Surrogate-model predictions

At the ML-predicted HSE06 level, Hf replacing a Ga atom beside Ca on the Ga site in wurtzite GaN (P63mc) shows a neutral complex dissociation energy of 3.28 eV.

At the surrogate HSE06 level, the first-neighbour pair formed by the Hf_Al substitutional defect and a single As atom replacing O in α-Al2O3 shows a binding energy in the neutral charge state of 4.2 eV.

At the estimated HSE06 level, C on Al's site next to Ge on Al's site in wurtzite AlN (P63mc) (remark: shallow levels aren't counted) shows a thermodynamic -2/-4 level above the valence band of 5.3 eV.

According to ML-predicted r2SCAN, vacancy-mediated P_Y (V_Y partner) carrying total charge -1 in YOF (R-3m) (rhombohedral) has a migration barrier of 3.23 eV.

According to surrogate HSE06, boron replacing a hafnium atom paired with tantalum at a zirconium site in Hf0.5Zr0.5O2 in hafnia's polar orthorhombic form, with Hf and Zr in alternate (001) planes has a binding energy of the pair in charge state -5 of -0.12 eV.

According to ML-predicted HSE06, C on O's site next to interstitial Li in periclase (MgO) (remark: shallow levels aren't counted) has a +1/0 level, VBM-referenced of 2.84 eV.

According to ML-predicted HSE06, P on Sb's site next to Re on Ga's site in zinc-blende GaSb has a pair binding energy (P_Sb(0) + Re_Ga(+1) → P_Sb–Re_Ga(+1)) of 0.09 eV.

According to ML-estimated r2SCAN, Ti_i in the +1 charge state in hafnon, HfSiO4 has a migration barrier of 0.66 eV.

At the ML-estimated HSE06 level, F substituting for O paired with an extra, interstitial Cu atom in bixbyite Y2O3 shows a binding energy of the complex formed via F_O(+1) + Cu_i(+1) → F_O–Cu_i(+2) of -0.15 eV.

At the estimated HSE06 level, the V_In-Cu_i pair in zinc-blende InP (remark: shallow levels aren't counted) shows an energy of the 0/-1 transition above the valence band top of 0.32 eV.

According to ML-HSE06, Hf in place of one Si atom next to S on the O site in α-quartz SiO2 has a defect-pair binding energy for Hf_Si(0) + S_O(+2) → Hf_Si–S_O(+2) of 1.87 eV.

According to ML-HSE06, a complex of a Mo atom occupying an In site and S on the O site in bixbyite In2O3 (Ia-3) has a binding energy of the neutral pair of 0.27 eV.

According to estimated HSE06, the Ag_Si-C_i complex in silicon (remark: shallow levels aren't counted) has a transition level above valence band (+1/0) of 0.27 eV.

According to estimated r2SCAN, the +4 state of interstitial Ti atoms in ZrO2 (P42/nmc) (tetragonal) has a migration barrier of 2.48 eV.

At the ML-estimated HSE06 level, a nearest-neighbor pair of a Sb atom occupying a B site and Mo replacing a B atom in BN (F-43m) shows a stabilization energy of the pair in Mo_B(+3) + Sb_B(+2) → Mo_B–Sb_B(+5) of -3.26 eV.

According to ML-predicted HSE06, the Ba_Sn-Si_O pair in rutile SnO2 (remark: shallow levels aren't counted) has a transition level above valence band (+4/+2) of 1.66 eV.

According to ML-predicted r2SCAN, the +2 state of interstitial Zr in CaF2 (fluorite-type) has a migration barrier of 1.89 eV.

According to ML-HSE06, As replacing an O atom paired with As at an O site in litharge-type SnO has a neutral binding energy of 0.78 eV.

According to surrogate HSE06, one Be atom in place of a host Hf atom directly beside an interstitial Cu atom in monoclinic HfO2 has a pair binding energy at total charge -1 of 1.85 eV.

According to estimated HSE06, a complex of Mg at a Si site and a Cr atom at an interstitial site in β-Si3N4 has a stabilization energy of the pair in Mg_Si(0) + Cr_i(+2) → Mg_Si–Cr_i(+2) of 2.86 eV.

According to ML-HSE06, an indium vacancy beside beryllium in place of one zinc atom in InGaZnO4 (P2/m) (an ordered alloy) (remark: shallow levels aren't counted) has a thermodynamic charge transition level (+1/0) from the valence band of 0.7 eV.

At the ML-estimated HSE06 level, F substituting for Se paired with interstitial C in 2H-WSe2 (P63/mmc) shows an energy lowering upon pairing, F_Se(0) + C_i(+1) → F_Se–C_i(+1) of 1.65 eV.

According to ML-r2SCAN, the -1 state of I_O + V_O complex in Ga2O3 (C2/m) (β-phase) has a migration enthalpy of 4.01 eV.

According to ML-r2SCAN, Be on interstitial sites [0] in SiC (3C) has a kinetic barrier to long-range diffusion of 2 eV.

According to ML-estimated HSE06, the Hf_La-Cl_i pair in rhombohedral LaAlO3 (R-3c) (remark: shallow levels aren't counted) has a +1/0 transition level relative to the CBM (downward) of 2.33 eV.

According to ML-HSE06, Mg substituting for Ga with Cu occupying one Ga site as its nearest neighbour in zinc-blende GaAs (F-43m) (remark: shallow levels aren't counted) has a CBM-referenced depth of ε(-2/-3) of 0.49 eV.

At the ML-estimated HSE06 level, a C_i interstitial next to a F_i interstitial in germanium shows an energy gain upon C_i(0) + F_i(-1) → C_i–F_i(-1) of 0.97 eV.

According to ML-predicted HSE06, the 1NN complex of Sc occupying one Ti site with Mg on the Ti sublattice in anatase TiO2 has a binding energy of the -1 complex of 0.26 eV.

At the ML-predicted HSE06 level, the nearest-neighbour pair of As on the O sublattice and substitutional Sc on the Si site in sinoite (Si2N2O) (remark: shallow levels aren't counted) shows an energy of the +3/+1 transition above the valence band top of 0.93 eV.

At the surrogate HSE06 level, a complex of Si substituting for In and Zr on the In site in CuAu-I ordered InGaAs2 (P-4m2) (an ordered alloy) shows a stabilization energy of the pair in Si_In(+1) + Zr_In(+1) → Si_In–Zr_In(+2) of -0.28 eV.

At the ML-estimated HSE06 level, a nearest-neighbor pair of substitutional Zn on the Ge sublattice and a P_O substitution in rutile GeO2 shows a reaction energy gain for P_O(0) + Zn_Ge(-2) → P_O–Zn_Ge(-2) of 0.31 eV.

At the surrogate r2SCAN level, Sc hopping via vacancies in TiN (Fm-3m) (rock-salt, on N's site, paired with a vacancy of N) shows an energy barrier for diffusion (excluding formation) of 3.58 eV.